Surrogate-model predictions

crystal  functional  remark  work of separation [J/m2]
OsO<sub>2</sub>(101)–Ni(111) interface  surrogate r²SCAN+rVV10  this method has passed no lab check, and failed one on pairs that react  2.75
Pm-3m YZn(110) on F-43m ScAuSn(110)  surrogate r²SCAN+rVV10  this method failed a lab check: work of separation  2.53
I4/mcm W2B(101) on I-42m Cu2CdSiTe4(110)  surrogate r²SCAN+rVV10  this method failed a lab check: work of separation  2.41
I4/mmm WSi<sub>2</sub>(001)/Pm-3m BaMoO<sub>3</sub>(100) interface  surrogate r²SCAN+rVV10  -  2.23